Estimates for ideal, clean interfaces

{"formula": "interface between Rh(001) and WO2(111)", "xc": "ML-predicted r²SCAN+rVV10", "remark": "this method has passed no lab check, and failed one on pairs that react", "interfacial work of separation [J m⁻²]": 2.42}
{"formula": "hexagonal Cr2AlC(0001)/cubic TiN(100) interface", "xc": "ML-predicted r²SCAN+rVV10", "interfacial work of separation [J m⁻²]": 2.89}